Machine-learning estimates, not calculations

ZrTe₂ (0001)/Ru (0001) interface
functional: ML-estimated r²SCAN+rVV10
work of separation per unit area: 1.54 J/m2

Zr₅Te₄ (110)/Ca (110) interface
functional: ML-estimated r²SCAN+rVV10
work of separation per unit area: 1.06 J/m2

AlTi₄N₃ (0001)/CsGeI₃ (112̄0) interface
functional: ML-estimated r²SCAN+rVV10
remark: this method failed a lab check: work of separation
work of separation per unit area: 1.92 J/m2

Ta (111)/SnO₂ (100) interface
functional: ML-estimated r²SCAN+rVV10
remark: this method failed a lab check: work of separation
work of separation per unit area: 4.21 J/m2

NaErS₂ (0001)/TeO₂ (110) interface
functional: ML-estimated r²SCAN+rVV10
work of separation per unit area: 1.03 J/m2

Co₂B (110)/Tb (101̄1) interface
functional: ML-estimated r²SCAN+rVV10
work of separation per unit area: 4.27 J/m2

P4/nmm BiOF(001) on P4mm PbTiO3(210)
functional: ML-estimated r²SCAN+rVV10
work of separation per unit area: 1 J/m2

film of Rh (001) on N-terminated Ta₂N (1̄21̄1)
functional: ML-estimated r²SCAN+rVV10
remark: this method has passed no lab check, and failed one on pairs that react
interface separation energy: 4.87 J/m2

AuZn (110)/tetragonal HfO₂ (100) interface
functional: ML-estimated r²SCAN+rVV10
remark: this method failed a lab check: work of separation
work of separation per unit area: 1.16 J/m2

PbClF (001)/ZnFe₂O₄ (100) interface
functional: ML-estimated r²SCAN+rVV10
work of separation per unit area: 1.06 J/m2

KN₃ (112)/GaP (100) interface
functional: ML-estimated r²SCAN+rVV10
work of separation per unit area: 0.57 J/m2

Ti₂GaC (0001)/Ge₂As₂Te₅ (0001) interface
functional: ML-estimated r²SCAN+rVV10
remark: this method failed a lab check: work of separation
work of separation per unit area: 2.62 J/m2